| Formula | Space group | System | Theory | Remark | Result |
|---|---|---|---|---|---|
| Nb2Ru3Cr3 | Immm | - | ML-r2SCAN meta-GGA | - | Fermi-surface rms average of vF 3.14 ×10⁵ m/s |
| Mg13Co5RuPt6 | Immm | - | ML-r2SCAN meta-GGA | - | 700–1350 nm absorption cross section per volume of a sphere in water in the small-particle limit 4.12 μm²/μm³ |
| LaMg15Sn2Pt6 | R3m | - | ML-r2SCAN meta-GGA | - | Fermi-level density of states 0.339 per eV per atom |
| Hf2TaN2 | P4/nmm | - | ML-r2SCAN meta-GGA | - | cohesive energy 7.57 eV atom⁻¹ |
| Sc2GeTe4 | C2/m | Sr replacing Te (Sr_Te), growth conditions giving the lowest defect formation energy | ML-r²SCAN+rVV10 with HSE06 band edges | further charges may be stable | ΔEf(q = -1) with the Fermi energy at the VBM 3.72 eV |
| Ca6HfSn2 | P-62m | - | ML-r2SCAN meta-GGA | - | elastic anisotropy index Aᵁ 0.36 |
| Sr2Mg2Ag | C2/c | - | ML-r2SCAN meta-GGA | - | SOC-corrected cohesive energy 2.11 eV atom⁻¹ |
| Li3Ce2(CO3)4F | P6_3/mmc | - | ML-r²SCAN+U | - | relative change in magnetic moment per unit volumetric strain, (dM/M)/(dV/V) 0.05 |